crystal  method  remark  static dielectric constant ε0
amorphous Al₃₂B₄₈H₂₀ (2.802 g/cc)  ML-r²SCAN  a learned potential made the glass  17
amorphous Zn58Sn30W12 oxide  ML-r²SCAN  a learned potential made the glass  15
amorphous S₁₀Se₆₄Si₂₆  ML-r²SCAN  a learned potential made the glass  5.7
amorphous Te29Ge28Se43  ML-r²SCAN  a learned potential made the glass  14
amorphous Y₂O₃-HfO₂-Al₂O₃ (29.1 mol% HfO₂ and 8.5 mol% Al₂O₃, balance Y₂O₃)  ML-r²SCAN  a learned potential made the glass  18
amorphous Pb81Ti19 oxide  ML-r²SCAN  a learned potential made the glass  21
amorphous Al62Ga38 oxide  ML-r²SCAN  a learned potential made the glass  10
amorphous Al51Hf49 oxynitride with 37% N  ML-r²SCAN  a learned potential made the glass  16
amorphous Hf₀.₇₉Al₀.₁₃Ti₀.₀₈O₁.₉₃₅  ML-r²SCAN  a learned potential made the glass  19
amorphous C₁₃Pd₂₀Si₆₇ (2.588 g/cc)  ML-r²SCAN  a learned potential made the glass  19
amorphous B₀.₄₈Si₀.₂₉Ba₀.₂₃OxNy (N/(N+O) = 0.24)  ML-r²SCAN  a learned potential made the glass  8
amorphous Zr₀.₄₂Si₀.₄Ta₀.₁₈OxNy (N/(N+O) = 0.48)  ML-r²SCAN  a learned potential made the glass  18